Machine-learning estimates, not calculations

1. alpha-Al2O3 in R-3c, S on the O sublattice as a nearest neighbour of one Mg atom in place of a host Al atom: ML-predicted HSE06 binding energy with pair and constituents neutral 1.74 eV